# Neural-network predictions for real and hypothetical materials (not calculations)

We ran ML-RPBE on the (101̄4) surface of Li₃Se₂ (R32, rhombohedral) and found that its RPBE-calculated hydrogen adsorption energy ΔE_H* is 0.5 eV.
When the (1 5 0) surface of Mg₄O₅Sr (Immm, orthorhombic) is calculated with ML-r²SCAN, the r2SCAN-calculated hydrogen adsorption energy ΔE_H is 0.9 eV.
We ran ML-RPBE on the (0 1 1) surface of Ir₃PtSn₈ (P2/m, monoclinic) and found that its RPBE-calculated hydrogen adsorption energy ΔE_H* is -0.1 eV.
We ran ML-RPBE on the (1 1 2) surface of IrLa₄S₃ (I4/mmm, tetragonal) and found that its RPBE-calculated sulfur adsorption energy ΔE_S* is -2.3 eV.
When the (0 1 0) surface of GaIn₅Rh₆ (Cmmm, orthorhombic) is calculated with an ML model of the study of adsorption in HSE06 (starting from r2SCAN's structures), the CO adsorption energy (HSE06) is -1.8 eV.
We ran an ML model of the study of adsorption in HSE06+D4 (starting from r2SCAN+rVV10's structures) on the (1 0 1) surface of BaLaS₃Zn (Pnma, orthorhombic) and found that its oxygen adsorption energy E_ads at the HSE06-D4 level is -1.5 eV.
When the (0 1 1) surface of Co₂Ge (Imma, orthorhombic) is calculated with an ML model of the study of adsorption in HSE06+D4 (starting from r2SCAN+rVV10's structures), the oxygen adsorption energy E_ads at the HSE06-D4 level is 0.3 eV.
When the (1 1 6) surface of Ga₄Sc₂Zr (I4/mmm, tetragonal) is calculated with an ML model of the study of adsorption in HSE06+D4 (starting from r2SCAN's structures), the sulfur adsorption energy E_ads at the HSE06-D4 level is -3.0 eV.
When the (011̄8) surface of N₄TiY₃ (R3̄m, rhombohedral) is calculated with ML-RPBE, the OH adsorption energy (RPBE) is -1.3 eV.
When the (0001) surface of Cu₃Ru (P6̄m2, hexagonal) is calculated with ML-r²SCAN, the *OH adsorption energy ΔE from r2SCAN is -0.3 eV.
We ran ML-RPBE on the (101̄0) surface of Au₆Ca₂Ge (P3̄m1, trigonal) and found that its RPBE-calculated nitrogen adsorption energy ΔE_N* is 1.5 eV.
When the (001) surface of Cr2CoAl2 (I4mm) is calculated with ML-r²SCAN, the r2SCAN-calculated fluorine adsorption energy ΔE_F is -1.9 eV.
We ran an ML model of the study of adsorption in HSE06+D4 (starting from r2SCAN's structures) on the (001) surface of In2SbSe (P4/mmm) and found that its CO adsorption energy (HSE06+D4) is -0.2 eV.
We ran ML-RPBE on the (1 1 0) surface of SrTl₄Y (Cmcm, orthorhombic) and found that its RPBE-calculated nitrogen adsorption energy ΔE_N* is -0.2 eV.
We ran ML-RPBE on the (101̄0) surface of Co₂Sc (P6₃/mmc, hexagonal) and found that its CH₃ adsorption energy (RPBE) is 0.2 eV.
When the (110) surface of NiCuZnSi (F-43m) is calculated with ML-r²SCAN, the *CH₃ adsorption energy ΔE from r2SCAN is 0.8 eV.
When the (1 0 1) surface of AgPd₂Zn₃ (Pcca, orthorhombic) is calculated with an ML model of the study of adsorption in HSE06+D4 (starting from r2SCAN's structures), the hydrogen adsorption energy E_ads at the HSE06-D4 level is -0.2 eV.
When the (1 0 6) surface of Au₁₂HfIn₃ (P4/mmm, tetragonal) is calculated with ML-RPBE, the CO adsorption energy (RPBE) is -0.7 eV.
We ran an ML model of the study of adsorption in HSE06 (starting from r2SCAN+rVV10's structures) on the (100) surface of InBiO4 (Cmmm) and found that its E_ads(S) from HSE06 is 0.2 eV.
We ran ML-RPBE on the (3 0 1̄) surface of Al₄N₅Nb₂S₅Ti₄ (C2, monoclinic) and found that its RPBE-calculated hydrogen adsorption energy ΔE_H* is -0.5 eV.
When the (0 2 1) surface of LuO₃Pr perovskite is calculated with an ML model of the study of adsorption in HSE06+D4 (starting from r2SCAN's structures), the OH adsorption energy (HSE06+D4) is 0.5 eV.
We ran an ML model of the study of adsorption in HSE06+D4 (starting from r2SCAN's structures) on the (112̄0) surface of AlAsMgSe (R3m, rhombohedral) and found that its OH adsorption energy (HSE06+D4) is -0.3 eV.
We ran an ML model of the study of adsorption in HSE06 (starting from r2SCAN's structures) on the (0001) surface of Hg₂N₄Zr₃ (R3̄m, rhombohedral) and found that its E_ads(H) from HSE06 is 0.4 eV.
We ran ML-r²SCAN on the (0001) surface of Cu₂PbSr₂ (R3̄m, rhombohedral) and found that its r2SCAN-calculated hydrogen adsorption energy ΔE_H is -0.6 eV.